Approximate values from a learned model for real and hypothetical materials.

[ML-HSE06] Tutton's salt Tl2Fe(SO4)2·6H2O: electronic permittivity = 2.6
[ML-r2SCAN on a learned potential's paths] BaCd2 (space group Imma), Cd migration by the vacancy mechanism, path: the easiest: migration barrier = 0.6 eV